Surrogate-model predictions for real and hypothetical materials:

[ML-HSE06+SOC] In0.5Ga0.5P/In0.5625Al0.4375P on GaAs(001) (remark: this method failed a lab check): hole barrier from the first layer into the second = 0.21 eV